## a-SiO2/a-HfO2 (P oxide layer)
ML-r²SCAN results
remark: a learned potential made the glass; this method failed a lab check; the HfO2 is largely crystalline
threshold shift: -0.478 V

## AlAs0.625P0.375/AlAs0.875P0.125 on GaP(001)
ML-HSE06 + spin-orbit coupling results
remark: this method failed a lab check
electron barrier from the first layer into the second: 0.02 eV

## monoclinic AlCo5Na12 (C2/m, No. 12)
ML-r²SCAN results
formation energy: 0.20 eV/atom

## ZrScSbSe2S3 (C2/m), (001) surface
ML-r2SCAN+rVV10 results
ionization energy: 5.99 eV

## orthorhombic LaS3 (Cmcm, No. 63), P_S
ML-DD-RSH-CAM results
remark: further charges may be stable
transition level above valence band (+1/0): 0.77 eV

## Os(0001) on B-ended ScB2(11−21) (aluminium diboride structure)
ML-r2SCAN+rVV10 results
remark: this method failed a lab check
work of separation: 5.00 J/m²

## triclinic ZnHg3Mg8Se12 (P1, No. 1), (323) slab
ML-r²SCAN results
surface energy: 0.44 J/m2

## monoclinic Ga4Cu2Rh3 (C2/m, No. 12)
ML-r²SCAN results
shear modulus: 61 GPa